Within an ML model of a dielectric-dependent hybrid + spin-orbit coupling, the AgNbO₃/KTa₀.₅Nb₀.₅O₃ heterojunction on a (001) PbTiO₃ substrate (remark: this method failed a lab check) is found to have a CBM of KTa₀.₅Nb₀.₅O₃ relative to AgNbO₃ of 0.2 eV.

CaBiAsS (space group No. 160) was studied in ML-HSE06, where its clamped-ion dielectric permittivity ε(∞) equals 12.

Within ML-r²SCAN, amorphous GaON (42.6 at.% Ga, 44.2 at.% O and 13.2 at.% N) (remark: a learned potential made the glass) is found to have a predicted gap with tail states of 2.5 eV.

Within ML-HSE06, Pu3TiO8 (space group I-42m) is found to have a predicted E_g of 3.0 eV.

N in dilute solid solution in lanthanum (La) (space group No. 194) was studied in ML-r²SCAN, where its enthalpy of dissolution of the solute from its elemental form equals -1.7 eV.

Within ML-r²SCAN, NiSb on GaN(10-10) is found to have an energy per unit interface area of 1.7 J m-2.

rhombohedral RbPrSe₂(101̄4) on a tetragonal ZrO₂(001) substrate, fit 2 was studied in ML-r2SCAN+rVV10 (remark: this method failed a lab check), where its interfacial work of separation equals 0.6 J m-2.

amorphous Si72Ba17Al11 oxide was studied in ML-r²SCAN (remark: a learned potential made the glass), where its zero-frequency dielectric constant equals 6.3.

Within ML-r2SCAN+U, La2Cu2O5 (space group Pmmn) is found to have a predicted E_g of 1.4 eV.

Within ML-r²SCAN, a film of Cr₃Si on InP(110) is found to have an energy per unit interface area of 1.9 J m-2.

Within ML-r2SCAN with HSE06 band edges, a Cu monovacancy in Cu₆Cd₃Sn₃Se₄S₈ (space group No. 8) (remark: further charges may be stable) is found to have a charge-state transition level (0/-1) referenced to the VBM of 0.0 eV.

Within ML-HSE06, on the structure from r2SCAN, CdCrF₅ (space group No. 19) is found to have a clamped-ion dielectric permittivity ε(∞) of 2.4.

magnesium tungstate (MgWO₄) (space group No. 88) was studied in ML-r2SCAN+U, where its clamped-ion dielectric permittivity ε(∞) equals 4.0.

a film of cubic Cu(110) on monoclinic Ga₂O₃(100) was studied in ML-r2SCAN+rVV10 with HSE06 band edges (remark: this method failed a lab check), where its φ_Bn equals 0.2 eV.

Within an ML model of a dielectric-dependent hybrid + spin-orbit coupling, Ba0.5Sr0.5Zr0.5Hf0.5O3/NaSbO3 on PrScO3(001) (remark: this method failed a lab check) is found to have a CBM of NaSbO₃ relative to Ba₀.₅Sr₀.₅Zr₀.₅Hf₀.₅O₃ of -3.2 eV.

BeFeSiO4 (space group Pnma) was studied in ML-r2SCAN+U (remark: without LO-TO splitting), where its maximum zone-center phonon frequency (no LO-TO splitting) equals 1054 cm^-1.

Within ML-DD-RSH-CAM, P substituting for Ge in barium hexafluorogermanate (BaGeF₆) (space group No. 166) (remark: further charges may be stable) is found to have a charge-state transition level (0/-1) referenced to the VBM of 9.2 eV.

C₁₇H₁₃NO (space group No. 2) was studied in ML-r²SCAN, where its clamped-ion dielectric permittivity ε(∞) equals 3.2.

MgFe3Si4O12 (space group P6322) was studied in ML-r²SCAN, where its electron band mass equals 1.9 m₀.

Within ML-HSE06, Ba5Nb2O9 (space group I4/mmm) is found to have a predicted E_g of 0.0 eV.

amorphous Sn69W23Ga8 oxide was studied in ML-r2SCAN+rVV10 (remark: a learned potential made the glass), where its ρ equals 6.5 g/cc.

A neutral Mg monovacancy in MgIrTe (space group No. 14) (magnesium-rich environment) was studied in ML-r2SCAN+rVV10, where its defect formation energy equals 2.1 eV.

A neutral Hf monovacancy in HfNiSi (space group No. 109) (hafnium-rich environment) was studied in ML-r²SCAN, where its defect formation energy equals 4.7 eV.

NaY₆Zr₃S₁₂ (space group No. 166) was studied in ML-r²SCAN, where its formation energy equals -2.1 eV per atom.